Values estimated by a neural network (not first-principles results):

With ML-r2SCAN meta-GGA, we obtain for TiTa3V3Cr5 [Pm] an average interband contribution to Im(ε) in the 800–2500 nm range of 41.